{"compound": "ScCoMg", "space_group": "Pmma", "method": "ML-r²SCAN", "bulk modulus K [GPa]": 63}
{"compound": "BaSrPt2O6", "space_group": "P31m", "method": "ML-r²SCAN", "bulk modulus K [GPa]": 79}
{"compound": "Pr2GaFe7Si4", "space_group": "P4/mmm", "method": "ML-GGA-PBEsol", "bulk modulus K [GPa]": 144}
{"compound": "Bi2MoO5Cl2", "space_group": "P2/c", "method": "ML-r2SCAN+rVV10", "bulk modulus K [GPa]": 49.2}